Properties predicted by machine learning for materials that may not exist (not calculations)

Calculations on CaRh4Y3 (P4/mmm) with ML-r²SCAN yield a solar absorptance αs (opaque) of 39 %. Calculations on Zr4PC2Se (P-6m2, No. 187) with ML-r²SCAN yield a solar absorptance αs (opaque) of 51 %. Calculations on Li4ThPt2 (P4_2/mnm, No. 136) with ML-r²SCAN yield a solar absorptance αs (opaque) of 40 %. With ML-r²SCAN, we obtain for Ca3Au8Ga3 (F-43m, No. 216) a solar absorptance αs (opaque) of 30 %. With ML-r²SCAN, we obtain for Mg7Si4Pd2Pt4Au (P42/mmc) a solar absorptance αs (opaque) of 34 %. With ML-r²SCAN, we obtain for F2NiSi2 (P4/mbm) a solar absorptance αs (opaque) of 56 %. With ML-r²SCAN, we obtain for Y3Ni3Sb2PtS3 (P2/m, No. 10) a solar absorptance αs (opaque) of 55 %. With ML-r2SCAN+rVV10, we obtain for Y3HfSn5 (P6_3/mcm, No. 193) a solar absorptance αs (opaque) of 44 %. With ML-r²SCAN, we obtain for Ni14S5 (Pnma) a solar absorptance αs (opaque) of 43 %. Calculations on La2RuRh3P4 (P-4m2, No. 115) with ML-r²SCAN yield a solar absorptance αs (opaque) of 50 %. Calculations on Ba2AuZn4 (R-3m, No. 166) with ML-r²SCAN yield a solar absorptance αs (opaque) of 37 %. With ML-r²SCAN, we obtain for Co8ZnIn2 (Immm, No. 71) a solar absorptance αs (opaque) of 33 %. Calculations on Ba2CuAgSb4 (C2/m, No. 12) with ML-r2SCAN+rVV10 yield a solar absorptance αs (opaque) of 50 %. With ML-r²SCAN, we obtain for Y3GaN (Amm2, No. 38) a solar absorptance αs (opaque) of 52 %. Calculations on Mn2Cr4Fe6Co6Pt3Rh3 (P2_1/m, No. 11) with ML-r²SCAN yield a solar absorptance αs (opaque) of 37 %. With ML-r²SCAN, we obtain for Zr2Ir4Ge3As (P-4m2) a solar absorptance αs (opaque) of 48 %. With ML-r²SCAN, we obtain for BaAg4In (F-43m, No. 216) a solar absorptance αs (opaque) of 36 %. Calculations on Y3Pd2Sn3 (Cmcm, No. 63) with ML-r²SCAN yield a solar absorptance αs (opaque) of 49 %. Calculations on ZrPtCa (P-62c, No. 190) with ML-r²SCAN yield a solar absorptance αs (opaque) of 48 %. With ML-r²SCAN, we obtain for Cu5O4F (P-1, No. 2) a solar absorptance αs (opaque) of 70 %. Calculations on Mg5AgIn6 (Immm, No. 71) with ML-r²SCAN yield a solar absorptance αs (opaque) of 17 %. With ML-r²SCAN, we obtain for TbZn4P2 (P4_2/mnm, No. 136) a solar absorptance αs (opaque) of 47 %. Calculations on Y2P5 (Pmmn, No. 59) with ML-r²SCAN yield a solar absorptance αs (opaque) of 58 %. With ML-r²SCAN, we obtain for La11ScInAg15 (P2_1/m, No. 11) a solar absorptance αs (opaque) of 39 %. With ML-r²SCAN, we obtain for Cu8AlSn2 (Immm, No. 71) a solar absorptance αs (opaque) of 27 %. With ML-r²SCAN, we obtain for TeCr3B2 (Fmm2) a solar absorptance αs (opaque) of 48 %. Calculations on LaCoGa6 (P4/mmm, No. 123) with ML-r²SCAN yield a solar absorptance αs (opaque) of 39 %. With ML-r²SCAN, we obtain for YThGa (P4/nmm, No. 129) a solar absorptance αs (opaque) of 40 %. With ML-r2SCAN+rVV10, we obtain for Ba2Ag4MgBi3 (P-4m2) a solar absorptance αs (opaque) of 51 %. Calculations on Ba4LaSn3O12 (Im-3m, No. 229) with ML-r²SCAN yield a solar absorptance αs (opaque) of 85 %. With ML-r²SCAN, we obtain for Co3NiCr2O (Fd-3m, No. 227) a solar absorptance αs (opaque) of 39 %. With ML-r²SCAN, we obtain for CaSiIn (Pnma) a solar absorptance αs (opaque) of 46 %.